Output of a DFT surrogate for possibly hypothetical materials (not simulated directly).

[ML-HSE06] As2Cu4O5 in C2, monoclinic: predicted least direct gap = 2.11 eV
[ML-r2SCAN] Ca2LaGa6Pd6 in I4/mmm, tetragonal: mean interband ε2 from 800 to 2500 nm = 41.1
[ML-r2SCAN] LaTbHfScAs4 in P2/m: reflectance (450 nm) = 38.8 %
[ML-DD-r2SCANH with spin-orbit coupling] SrC2 in I-4m2: excess of the least direct gap over the band gap by DD-r2SCANH = 0.492 eV